Predictions of a model fitted to DFT:

With ML-HSE06 + SOC, we obtain for the In0.9375Ga0.0625As0.25P0.75/Hg0.25Cd0.1875Mg0.5625S interface on a (001) InP substrate (remark: this method failed a lab check) a conduction band offset E_c(Hg0.25Cd0.1875Mg0.5625S) − E_c(In0.9375Ga0.0625As0.25P0.75) of 0.2 eV.

With ML-HSE06 + SOC, we obtain for the In0.25Ga0.75N/In0.125Al0.3125Ga0.5625N interface on a (0001) GaN substrate (remark: this method failed a lab check) a conduction band offset E_c(In0.125Al0.3125Ga0.5625N) − E_c(In0.25Ga0.75N) of 0.7 eV.

With ML-HSE06 + SOC, we obtain for MgS0.9375Se0.0625/Ge on Ge(110) (remark: this method failed a lab check) a conduction band offset E_c(Ge) − E_c(MgS0.9375Se0.0625) of -0.5 eV.

Calculations on the In0.3125Al0.375Ga0.3125N/Al0.5625Ga0.4375N interface on a (0001) In0.0625Ga0.9375N substrate with ML-HSE06 + SOC (remark: this method failed a lab check) yield a conduction band offset E_c(Al0.5625Ga0.4375N) − E_c(In0.3125Al0.375Ga0.3125N) of 1.1 eV.

With ML-HSE06 + SOC, we obtain for the Si0.9375Sn0.0625/Si0.59375Ge0.40625 interface on a (001) Si0.875Sn0.125 substrate (remark: this method failed a lab check) a conduction band offset E_c(Si0.59375Ge0.40625) − E_c(Si0.9375Sn0.0625) of 0.2 eV.

Calculations on the Si0.03125Ge0.96875/Si0.59375Ge0.40625 interface on a (110) GaAs substrate with ML-HSE06 + SOC (remark: this method failed a lab check) yield a conduction band offset E_c(Si0.59375Ge0.40625) − E_c(Si0.03125Ge0.96875) of -0.2 eV.

Calculations on the Al0.5625Ga0.4375As/In0.8125Ga0.1875P interface on a (001) GaAs substrate with ML-HSE06 + SOC (remark: this method failed a lab check) yield a conduction band offset E_c(In0.8125Ga0.1875P) − E_c(Al0.5625Ga0.4375As) of -0.5 eV.

Calculations on Zn0.125Cd0.6875Mg0.1875S/Al0.6875Ga0.3125As0.75Sb0.25 on AlAs0.125Sb0.875(001) with ML-HSE06 + SOC (remark: this method failed a lab check) yield a conduction band offset E_c(Al0.6875Ga0.3125As0.75Sb0.25) − E_c(Zn0.125Cd0.6875Mg0.1875S) of 0.5 eV.

Calculations on Si0.75Ge0.25/Si0.65625Ge0.28125Sn0.0625 on Ge(001) with ML-HSE06 + SOC (remark: this method failed a lab check) yield a conduction band offset E_c(Si0.65625Ge0.28125Sn0.0625) − E_c(Si0.75Ge0.25) of 0.2 eV.

Calculations on the Hg0.3125Mg0.6875Se0.125Te0.875/CdTe interface on a (001) CdTe substrate with ML-HSE06 + SOC (remark: this method failed a lab check) yield a conduction band offset E_c(CdTe) − E_c(Hg0.3125Mg0.6875Se0.125Te0.875) of 0.0 eV.

Calculations on the Si0.3125Ge0.6875/Ge interface on a (001) Al substrate with ML-HSE06 + SOC (remark: this method failed a lab check) yield a conduction band offset E_c(Ge) − E_c(Si0.3125Ge0.6875) of 0.1 eV.

With ML-HSE06 + SOC, we obtain for the In0.875Ga0.125As/In0.125Al0.3125Ga0.5625Sb interface on a (001) GaSb substrate (remark: this method failed a lab check) a conduction band offset E_c(In0.125Al0.3125Ga0.5625Sb) − E_c(In0.875Ga0.125As) of 1.2 eV.

Calculations on Al0.6875Ga0.3125P/In0.0625Al0.9375As0.5625P0.4375 on GaAs(110) with ML-HSE06 + SOC (remark: this method failed a lab check) yield a conduction band offset E_c(In0.0625Al0.9375As0.5625P0.4375) − E_c(Al0.6875Ga0.3125P) of 0.1 eV.

With ML-HSE06 + SOC, we obtain for the In0.4375Al0.5625As/In0.125Al0.75Ga0.125As0.6875Sb0.3125 interface on a (001) InP substrate (remark: this method failed a lab check) a conduction band offset E_c(In0.125Al0.75Ga0.125As0.6875Sb0.3125) − E_c(In0.4375Al0.5625As) of 0.4 eV.

With ML-HSE06 + SOC, we obtain for the Si0.9375Sn0.0625/Si0.25Ge0.75 interface on a (001) Si0.625Ge0.375 substrate (remark: this method failed a lab check) a conduction band offset E_c(Si0.25Ge0.75) − E_c(Si0.9375Sn0.0625) of 0.4 eV.

Calculations on MgS/Al0.8125Ga0.1875As0.875Sb0.125 on InAs(001) with ML-HSE06 + SOC (remark: this method failed a lab check) yield a conduction band offset E_c(Al0.8125Ga0.1875As0.875Sb0.125) − E_c(MgS) of -0.4 eV.

Calculations on the In0.1875Ga0.8125As0.6875P0.3125/Si0.40625Ge0.59375 interface on a (001) GaAs substrate with ML-HSE06 + SOC (remark: this method failed a lab check) yield a conduction band offset E_c(Si0.40625Ge0.59375) − E_c(In0.1875Ga0.8125As0.6875P0.3125) of -0.1 eV.

With ML-HSE06 + SOC, we obtain for the In0.875Al0.125As0.375P0.625/In0.5Al0.5As interface on a (001) GaAs substrate (remark: this method failed a lab check) a conduction band offset E_c(In0.5Al0.5As) − E_c(In0.875Al0.125As0.375P0.625) of 0.3 eV.

With ML-HSE06 + SOC, we obtain for the InAs/GaP0.5625Sb0.4375 interface on a (110) InP substrate (remark: this method failed a lab check) a conduction band offset E_c(GaP0.5625Sb0.4375) − E_c(InAs) of 0.6 eV.

With ML-HSE06 + SOC, we obtain for the Al0.6875Ga0.3125As0.4375Sb0.5625/InP interface on a (001) InP substrate (remark: this method failed a lab check) a conduction band offset E_c(InP) − E_c(Al0.6875Ga0.3125As0.4375Sb0.5625) of -0.7 eV.

With ML-HSE06 + SOC, we obtain for the GaSb/In0.625Al0.375N interface on a (001) AlAs0.125Sb0.875 substrate (remark: this method failed a lab check) a conduction band offset E_c(In0.625Al0.375N) − E_c(GaSb) of -0.6 eV.

Calculations on Si0.0625Ge0.9375/Si0.40625Ge0.59375 on ZnSe(001) with ML-HSE06 + SOC (remark: this method failed a lab check) yield a conduction band offset E_c(Si0.40625Ge0.59375) − E_c(Si0.0625Ge0.9375) of -0.1 eV.

Calculations on the In0.25Ga0.75As0.3125P0.6875/Zn0.25Cd0.3125Mg0.4375S0.5Se0.5 interface on a (001) InP substrate with ML-HSE06 + SOC (remark: this method failed a lab check) yield a conduction band offset E_c(Zn0.25Cd0.3125Mg0.4375S0.5Se0.5) − E_c(In0.25Ga0.75As0.3125P0.6875) of 0.2 eV.

Calculations on the Al0.3125Ga0.6875N/In0.0625Al0.375Ga0.5625N interface on a (0001) AlN substrate with ML-HSE06 + SOC (remark: this method failed a lab check) yield a conduction band offset E_c(In0.0625Al0.375Ga0.5625N) − E_c(Al0.3125Ga0.6875N) of -0.2 eV.

With ML-HSE06 + SOC, we obtain for In0.3125Al0.6875P/Al0.9375Ga0.0625As on GaSb(001) (remark: this method failed a lab check) a conduction band offset E_c(Al0.9375Ga0.0625As) − E_c(In0.3125Al0.6875P) of 0.1 eV.

Calculations on the AlAs0.0625P0.9375/Al0.5Ga0.5As0.5P0.5 interface on a (001) GaAs substrate with ML-HSE06 + SOC (remark: this method failed a lab check) yield a conduction band offset E_c(Al0.5Ga0.5As0.5P0.5) − E_c(AlAs0.0625P0.9375) of 0.4 eV.

With ML-HSE06 + SOC, we obtain for the AlAs0.5625Sb0.4375/In0.5Al0.25Ga0.25As0.3125P0.6875 interface on a (110) InP substrate (remark: this method failed a lab check) a conduction band offset E_c(In0.5Al0.25Ga0.25As0.3125P0.6875) − E_c(AlAs0.5625Sb0.4375) of -0.5 eV.

With ML-HSE06 + SOC, we obtain for the Hg0.125Cd0.875S/GaAs0.75Sb0.25 interface on a (001) GaAs0.9375P0.0625 substrate (remark: this method failed a lab check) a conduction band offset E_c(GaAs0.75Sb0.25) − E_c(Hg0.125Cd0.875S) of 0.7 eV.

With ML-HSE06 + SOC, we obtain for the In0.125Al0.125Ga0.75As/Al0.5Ga0.5As0.8125Sb0.1875 interface on a (001) GaAs substrate (remark: this method failed a lab check) a conduction band offset E_c(Al0.5Ga0.5As0.8125Sb0.1875) − E_c(In0.125Al0.125Ga0.75As) of 0.3 eV.

Calculations on In0.1875Ga0.8125As0.25Sb0.75/InAs0.75P0.1875Sb0.0625 on GaSb(001) with ML-HSE06 + SOC (remark: this method failed a lab check) yield a conduction band offset E_c(InAs0.75P0.1875Sb0.0625) − E_c(In0.1875Ga0.8125As0.25Sb0.75) of -0.5 eV.

Calculations on the GaAs0.75P0.25/In0.375Ga0.625As0.25P0.75 interface on a (110) Ge substrate with ML-HSE06 + SOC (remark: this method failed a lab check) yield a conduction band offset E_c(In0.375Ga0.625As0.25P0.75) − E_c(GaAs0.75P0.25) of 0.0 eV.

Calculations on the In0.5Al0.3125Ga0.1875As/Zn0.75Cd0.25S0.4375Te0.5625 interface on a (001) GaAs0.125Sb0.875 substrate with ML-HSE06 + SOC (remark: this method failed a lab check) yield a conduction band offset E_c(Zn0.75Cd0.25S0.4375Te0.5625) − E_c(In0.5Al0.3125Ga0.1875As) of 0.5 eV.